ML-r²SCAN+rVV10 predicts that tetragonal In$_2$AgLiS$_4$ (101) in I$\bar{4}$ has an ionization potential of 5.91 eV.
ML-r²SCAN+rVV10 gives the (100) surface of ScO3 in Aea2 an ionization potential of 5.89 eV.
ML-r²SCAN predicts that triclinic AgSrAsO$_4$ (1$\bar{1}$1) in P$\bar{1}$ has an ionization potential of 5.91 eV.
ML-r²SCAN gives trigonal AlZr$_2$ReY$_4$CaH$_{24}$ (11$\bar{2}$0) in P3m1 an ionization potential of 3.90 eV.
ML-r²SCAN+rVV10 predicts that monoclinic Pd$_3$P$_4$S$_2$ (011) in P2$_1$/c has an ionization potential of 5.66 eV.
ML-r²SCAN+rVV10 gives orthorhombic Na$_2$SiS$_3$ (100) in Cmc2$_1$ an ionization potential of 5.17 eV.
ML-r²SCAN gives orthorhombic MgZn$_2$S$_3$ (110) in Imm2 an ionization potential of 6.57 eV.
ML-r²SCAN predicts that the (010) surface of Be3AlAsS3 in Pmc21 has an ionization potential of 5.97 eV.
ML-r²SCAN predicts that rhombohedral Pb$_3$As$_2$O$_8$ (0001) in R$\bar{3}$m has an ionization potential of 5.47 eV.
ML-r²SCAN gives orthorhombic Ta$_2$Sc$_3$As$_3$O$_{16}$ (001) in Aea2 an ionization potential of 7.18 eV.
ML-r²SCAN predicts that monoclinic ThCsSe$_2$Cl (10$\bar{1}$) in P2$_1$/m has an ionization potential of 5.19 eV.
ML-r²SCAN+rVV10 gives monoclinic AlLiI$_4$ (011) in P2$_1$/c an ionization potential of 6.70 eV.